Estimates for ideal, clean interfaces

We ran surrogate r²SCAN+rVV10 on a cubic PrPt2(111)/hexagonal Hf(0001) junction and found that its interfacial work of separation is 3.7 J/m2.
When a hexagonal PtSn(10-10)/trigonal MgO2H2(0001) junction is calculated with surrogate r²SCAN+rVV10 (remark: this method failed a lab check: work of separation), the interfacial work of separation is 0.35 J/m2.
When a rhombohedral Sb(01-15)/trigonal BaMg2Bi2(0001) junction is calculated with surrogate r²SCAN+rVV10 (remark: this method failed a lab check: work of separation), the interfacial work of separation is 0.5 J/m2.
When a hexagonal Si3N4(10-10)/hexagonal CaP(10-10) junction is calculated with surrogate r²SCAN+rVV10, the interfacial work of separation is 3.09 J/m2.
When a trigonal Ag2F(10-10)/hexagonal Tl(0001) junction is calculated with surrogate r²SCAN+rVV10, the interfacial work of separation is 1.18 J/m2.
When a TiSi2(021) [Cmcm]/cubic V3Sb(110) junction is calculated with surrogate r²SCAN+rVV10, the interfacial work of separation is 4.95 J/m2.
When I4/mmm Sr2ZnN2(001) on Fm-3m RbBr(100) is calculated with surrogate r²SCAN+rVV10, the interfacial work of separation is 0.31 J/m2.
When a tetragonal NbGa3(001)/tetragonal ZnGa2Se4(100) junction is calculated with surrogate r²SCAN+rVV10 (remark: this method failed a lab check: work of separation), the interfacial work of separation is 1.15 J/m2.
We ran surrogate r²SCAN+rVV10 on a hexagonal NdGa2(0001)/cubic Pb(110) junction and found that its interfacial work of separation is 1.76 J/m2.
We ran surrogate r²SCAN+rVV10 on an orthorhombic V2B3(111)/tetragonal Sn(110) junction and found that its interfacial work of separation is 2.18 J/m2.
When a tetragonal NbTe4(100)/tetragonal RuIn3(101) junction is calculated with surrogate r²SCAN+rVV10 (remark: this method failed a lab check: work of separation), the interfacial work of separation is 1.19 J/m2.
We ran surrogate r²SCAN+rVV10 on a hexagonal WN(10-12)/cubic TmNiSb(100) junction (remark: this method failed a lab check: work of separation) and found that its interfacial work of separation is 3.25 J/m2.
We ran surrogate r²SCAN+rVV10 on a hexagonal NiAs(10-10)/hexagonal AlTi4N3(0001) junction and found that its interfacial work of separation is 3.66 J/m2.
When a tetragonal HfSiO4(110)/rhombohedral BaSiF6(11-20) junction is calculated with surrogate r²SCAN+rVV10, the interfacial work of separation is 0.39 J/m2.
When a tetragonal TaO2(100)/TiSi2(010) [Cmcm] junction is calculated with surrogate r²SCAN+rVV10, the interfacial work of separation is 1.75 J/m2.
When a hexagonal YGa2(10-11)/orthorhombic PrScO3(001) junction is calculated with surrogate r²SCAN+rVV10 (remark: this method failed a lab check: work of separation), the interfacial work of separation is 1.49 J/m2.